Machine-learning estimates, not calculations

1. Pm-3n Nb3Au(100) on I4/mmm Pt2Si(101): ML-predicted r2SCAN+rVV10 ideal work of separation 3.87 J m-2
2. antimony(0001)–carbon(001) (diamond type) interface: ML-predicted r2SCAN+rVV10 (remark: this method failed its lab check) ideal work of separation 0.6 J m-2
3. cubic copper(111)/cubic TbZn(100) interface: ML-predicted r2SCAN+rVV10 ideal work of separation 3.02 J m-2
4. orthorhombic Pd2B(110)/hexagonal scandium diboride (0001) interface: ML-predicted r2SCAN+rVV10 ideal work of separation 3.42 J m-2
5. I4/mcm Ta2Ni(110) on P-3m1 Sb2Te(0001): ML-predicted r2SCAN+rVV10 ideal work of separation 2.97 J m-2
6. potassium(110)–FeB-type titanium monosilicide (110) interface: ML-predicted r2SCAN+rVV10 (remark: this method has passed no lab check, and failed one on pairs that react) ideal work of separation 0.94 J m-2
7. cubic PrMg2(100)/tetragonal niobium arsenide (001) interface: ML-predicted r2SCAN+rVV10 ideal work of separation 2.95 J m-2
8. R-3m B6P(10-11) on F-43m CdS(110): ML-predicted r2SCAN+rVV10 ideal work of separation 1.82 J m-2
9. rhombohedral In6WO12(0001)/trigonal BaMg2Sb2(0001) interface: ML-predicted r2SCAN+rVV10 ideal work of separation 1 J m-2
10. cubic LaRu2(100)/cubic sodium chloride (110) interface: ML-predicted r2SCAN+rVV10 (remark: this method failed a lab check: work of separation) ideal work of separation 0.71 J m-2
11. orthorhombic hafnium monosilicide (001)/rhombohedral strontium cyanamide (11-20) interface: ML-predicted r2SCAN+rVV10 (remark: this method failed a lab check: work of separation) ideal work of separation 1.05 J m-2
12. P63/mmc RhTe(10-11) on Pmmn Ag3Sn(100): ML-predicted r2SCAN+rVV10 ideal work of separation 1.74 J m-2
13. barium(110)–B-terminated aluminium diboride-type scandium diboride (11−21) interface: ML-predicted r2SCAN+rVV10 (remark: this method has passed no lab check, and failed one on pairs that react) ideal work of separation 2.31 J m-2
14. hexagonal titanium(0001)/tetragonal SrNb4O6(001) interface: ML-predicted r2SCAN+rVV10 ideal work of separation 2.6 J m-2
15. hexagonal titanium(0001)/orthorhombic ZrPtGe(100) interface: ML-predicted r2SCAN+rVV10 ideal work of separation 4.2 J m-2
16. lanthanum(001)–N-terminated ε-Fe2N-type ditantalum nitride (11−21) interface: ML-predicted r2SCAN+rVV10 (remark: this method has passed no lab check, and failed one on pairs that react) ideal work of separation 2.5 J m-2